crystal	space group	method	predicted band gap Eg [eV]
LiCrVP2O10H2	P1	ML-r2SCAN+U	1.1
Ge15H9I2NO3	P-1	ML-r2SCAN+rVV10	1.2